Properties predicted by machine learning for possibly hypothetical materials (not simulated directly):

[ML-r2SCAN] Co9Ta2Sm in Pa-3: plasma frequency = 2.20 eV
[ML-r2SCAN] K4ZrTiTe2O12 in R3: mean electron effective mass = 0.81 m_e
[ML-r2SCAN] Ga2MnBa4Se6F4 in Cmce, at a temperature of 300 K: isotopically pure lattice thermal conductivity = 1.31 W/(m K)
[ML-r2SCAN+U and HSE06] ZnFe2SnO6 in R3: electronic permittivity = 4.92
[ML-r2SCAN+U] V5SiNi2PbO14 in R-3: bulk modulus = 158 GPa
[ML-r2SCAN] Zr5Sc20Mn3Au2 in Cmmm: shear modulus = 36.0 GPa
[ML-HSE06] Zn4SiN4 in P2_1/c, platinum substituting for zinc (PtZn) (remark: further charges may be stable): transition level above valence band (+1/0) = 0.86 eV
[ML-r2SCAN] BiGd2O6 in P2_1, at a temperature of 300 K: isotopically pure lattice thermal conductivity = 3.7 W/(m K)
[ML-r2SCAN with HSE06 band edges] Eu3YP4O16 in Cm, carbon substituting for phosphorus (CP) (remark: further charges may be stable): transition level above valence band (0/-1) = 1.69 eV
[ML-r2SCAN] TiTe deposited on Ge (111): interface energy = 0.27 J/m²
[ML-r2SCAN+rVV10] C5H6ClCrNO3 in Cc: hole mass = 27.5 m_e
[ML-r2SCAN] B in an hcp Co matrix (T = 550 K): free energy of segregation to grain boundaries = -1.32 eV